1. Sm₃AsTe₃ (space group No. 176): ML-r²SCAN+rVV10 ΔE(VB1–VB2) 0.04 eV
2. calcium silicon nitride (space group No. 2): ML-DFT-r2SCAN ΔE(VB1–VB2) 0.09 eV
3. TiPb2F8 (space group C2/m): ML-r²SCAN+rVV10 ΔE(VB1–VB2) 0.34 eV
4. Na2KAgSe2 (space group Cc): ML-DFT-r2SCAN ΔE(VB1–VB2) 0.02 eV
5. Ho14MgTe21Se (space group P-1): ML-DFT-r2SCAN ΔE(VB1–VB2) 0.01 eV
6. K₅RbTa₂ZnI₄Br₁₂ (space group No. 15): ML-r²SCAN+rVV10 ΔE(VB1–VB2) 0.03 eV
7. AlSBr₇ (space group No. 7): ML-r²SCAN+rVV10 ΔE(VB1–VB2) 0.00 eV
8. Li₂Zr₆BCl₁₅ (space group No. 139): ML-r²SCAN+rVV10 ΔE(VB1–VB2) 0.00 eV
9. C₂₈H₃₄Sc₄O₂ (space group No. 2): ML-r²SCAN+rVV10 ΔE(VB1–VB2) 0.20 eV
10. ordered Ba₂.₆₂₅Ca₀.₃₇₅In₂Sb₄ (space group No. 156): ML-r²SCAN+rVV10 ΔE(VB1–VB2) 0.01 eV
11. LiCdBr₃ (space group No. 148): ML-r²SCAN+rVV10 ΔE(VB1–VB2) 0.00 eV
12. Na2Y(CO3)2(OK) (space group C2/c): ML-r²SCAN+rVV10 ΔE(VB1–VB2) 0.00 eV